trirutile ZnTa2O6, substitutional nickel on the tantalum site by ML-DD-RSH-CAM (remark: further charges may be stable) → (-/0) CTL above the VBM 1.39 eV